{"formula": "Sc3RhO", "sg": "Cmcm", "case": "(100) face", "xc": "ML-r2SCAN", "work function φ [eV]": 3.02}
{"formula": "Sr3Ca3Bi2Rh2", "sg": "R3", "case": "(10-11) face", "xc": "ML-r2SCAN", "work function φ [eV]": 2.71}
{"formula": "SrNb9Si3Ni5", "sg": "C2/m", "case": "(001) face", "xc": "ML-r2SCAN", "work function φ [eV]": 2.59}
{"formula": "Zr6CN2", "sg": "C2/m", "case": "(40-1) surface", "xc": "ML-r2SCAN+rVV10", "work function φ [eV]": 3.56}
{"formula": "Sc2HgIn3", "sg": "Cmmm", "case": "(001) face", "xc": "ML-r2SCAN", "work function φ [eV]": 3.99}
{"formula": "FeSi2", "sg": "I4/mmm", "case": "(116) face", "xc": "ML-r2SCAN", "work function φ [eV]": 4.77}
{"formula": "YAl8P2", "sg": "C2/m", "case": "(20-1) surface", "xc": "ML-r2SCAN", "work function φ [eV]": 4.14}
{"formula": "Eu2Te5", "sg": "Cmcm", "case": "(001) face", "xc": "ML-r2SCAN+rVV10", "work function φ [eV]": 5.30}
{"formula": "HfCo2Ge", "sg": "Cmcm", "case": "(011) face", "xc": "ML-r2SCAN", "work function φ [eV]": 4.17}
{"formula": "Sr4C3As", "sg": "P63/mmc", "case": "(10-12) face", "xc": "ML-r2SCAN", "work function φ [eV]": 2.28}
{"formula": "Pd2As", "sg": "Cmc21", "case": "(010) surface", "xc": "ML-r2SCAN+rVV10", "work function φ [eV]": 4.95}
{"formula": "Sc4NbRu5", "sg": "P4/mmm", "case": "(110) face", "xc": "ML-r2SCAN", "work function φ [eV]": 4.17}